Estimates, from a fitted model

# ML-estimated isotropic shear modulus [GPa]; ML-estimated Young modulus [gigapascals]; ML-estimated volume per atom [Å³]
TiGeO4: 97, 262, 10.06
Mn11Ge19: 56, 144, 14.87
MnHo: 30.6, 76, 21.8
ZrGaNiRhO6: 82, 220, 10.51
Mn2Cu5As0.01P3.99H2O18: 36.6, 96, 10.96
Zr0.84Y0.16O1.971: 82, 214, 11.86
BaNaF3: 30.8, 74, 15.58
TaC0.9108N0.0792: 215, 504, 10.96